formula	space group	system	functional	remark	result
double-layer VNiTe5	-	-	ML-r²SCAN+rVV10	this method failed a lab check	work of adhesion (Wad) 0.37 J m⁻²
Sr2GeTe2Se2	P-1	(01-1) surface, from the bulk band edges	ML-r²SCAN+rVV10	-	E_vac − E_VBM 4.5 eV
Nb2Cr4Te2MoO20	P1	-	ML-r²SCAN+U	-	modulus of rigidity (G) 68 GPa
P4/nmm PrOBr(001) on P4mm PbTiO3(100)	-	-	ML-r²SCAN+rVV10 with HSE06 band edges	4f levels left out	valence-band offset (PrOBr minus PbTiO3) -2.2 eV
ScRh8	I4/mmm	-	ML-r2SCAN	-	modulus of rigidity (G) 126 GPa
ordered Zn0.8Cd0.2S	I-4m2	at 300 K	ML-r2SCAN	-	κ_lat without phonon-isotope scattering 14 W/m·K
Ag(001) on SiC(10−10) (4H structure)	-	-	ML-r²SCAN+rVV10 with HSE06 band edges	-	n-type barrier height 1.8 eV
Fm-3m Ir(111) on Pm-3m ScPd3(111)	-	-	ML-r²SCAN+rVV10	this method failed a lab check	ideal work of separation (W_sep) 4.6 J m⁻²
K2ThI4Cl2	P4/mmm	-	ML-r²SCAN+rVV10	-	predicted energy band gap 3.3 eV
YCr(LaO3)2	R-3	(3-2-12) surface	an ML model of the study of adsorption in HSE06 (starting from r²SCAN's structures)	-	adsorption energy E_ads of NH3 calculated with the HSE06 hybrid functional -1.1 eV
SrNi2Al9	P6/mmm	-	ML-r2SCAN	-	resistivity ρ at 300 K 20 uOhm cm
Cd7Ag2Bi2Pd4O16	Pmn21	-	ML-r2SCAN	-	B0 119 GPa
ZrMoS3	P21/m	(10-1) slab	ML-r2SCAN	-	r²SCAN adsorption energy of N 0.6 eV
Pmn21 Cu2HgSiSe4(010) covered by Pa-3 RuS2(100)	-	-	ML-r²SCAN+rVV10	this method failed a lab check	ideal work of separation (W_sep) 0.8 J m⁻²
PtAlGa	P42/mmc	-	ML-r2SCAN	-	predicted energy band gap 0.0 eV
Ba2FeGaO5	Cmc21	-	ML-r²SCAN+U	without LO-TO splitting	ω_max(Γ) 685 cm-1